Neural-network predictions for possibly hypothetical materials (not first-principles results):

| Crystal | Functional | Remark | Valence band offset of the film with respect to the substrate [eV] |
|---|---|---|---|
| NaErS$_{2}$ (10$\bar{1}$4) [R$\bar{3}$m]/BAs (110) [F$\bar{4}$3m] interface | ML-r2SCAN+rVV10 with HSE06 band edges | 4f levels left out | -1.4 |
| Fm-3m CdO(100) on P63/mmc InGaO3(0001) | ML-r2SCAN+rVV10 with HSE06 band edges | - | 1.0 |
| C2/c BiVO4(010) on F-43m ZnSe(110) | ML-r2SCAN+rVV10 with HSE06 band edges | - | -2.0 |
| PbSe (110) [Fm$\bar{3}$m]/IrF$_{3}$ (10$\bar{1}$4) [R$\bar{3}$c] interface | ML-r2SCAN+rVV10 with HSE06 band edges | - | 0.6 |